About these data: all values are estimated by a machine-learned model of the named method and are neither calculated nor measured. Some random noise has been added.

This section concerns a Mo_Si-Sc_Si pair in diamond cubic elemental silicon, whose binding energy of the complex for neutral pair from neutral constituents (positive if bound) in ML-predicted HSE06 is about 2.43 eV.
In the case of C on the Si sublattice at the interface that SiGe (001) forms with scandium (hcp) (remark: an idealized interface), the segregation energy from ML-predicted r2SCAN is -0.9 eV.
The predicted association energy (neutral pair from neutral constituents, positive if bound) for a tantalum interstitial paired with a bromine dopant on a nitrogen site in GaN, using ML-predicted HSE06, is -0.2 eV.
Going by ML-predicted HSE06, the pairing energy (neutral pair from neutral constituents, positive if bound) for Co on Al's site next to interstitial Au in α-Al2O3 (R-3c) should be about 1.41 eV.
Q: What is the ML-predicted HSE06 binding energy (positive if they attract) (between neutral defects) for the (Cu_i–Mg_W) defect complex in 2H-S2W? A: 1.7 eV.
Property: complex binding energy (neutral defects, isolated defects minus complex); system: a substitutional Ba atom paired with interstitial Ru (Ba_Ge–Ru_i) in α-germanium; ML-predicted HSE06 value: 2.36 eV.
Our ML-predicted HSE06 estimate of the pairwise binding energy for a single C atom replacing Mo directly beside Li substituting for Te in 1L-MoTe₂ (remark: all defects neutral) is 1.9 eV.
What does ML-predicted r2SCAN give for the relaxed adhesion energy (work per area to split the interface, minimized over which surface keeps the impurity) of ruthenium (0001) in contact with hafnium oxide (111) (baddeleyite structure) across an interface containing a sheet density of 1.3e15 P atoms per cm² (remark: not checked against measurements)? 0.5 J/m².
When the S_Ge substitutional defect located at the germanium (110)/antimony boundary (remark: an idealized interface) is treated with ML-predicted r2SCAN, the interfacial segregation energy is -1.9 eV.
Note that the ML-predicted HSE06 interstitial-to-cluster binding energy for the S interstitial trapped by a dopant-vacancy complex of composition BeV in diamond cubic Si (Fd-3m) (remark: all defects neutral) is 5.7 eV.
The entry for a film of titanium nitride (001) on silicon carbide (110) (zinc blende structure) with Zr at a dose of 7.5e14 cm^-2 at the interface (remark: this method failed its lab check) records the ML-predicted r²SCAN+rVV10 interfacial work of separation (both surfaces relaxed, impurity retained by the one that binds it more strongly) as about 2.9 J/m².
The binding energy (positive if they attract) (between neutral defects) that ML-predicted HSE06 assigns to P on C's site next to interstitial Ag in 3C-SiC (F-43m) is about 0.6 eV.
The dopant segregation energy obtained with ML-predicted r2SCAN for an interstitial N atom where alpha-FeSi₂ meets silicon (001) (remark: an idealized interface) is -1.6 eV.
[ML-predicted HSE06] The binding energy (isolated defects minus complex) for neutral defects for interstitial Cl next to interstitial Ru in ZrSiO4 (I41/amd) is 4.7 eV.
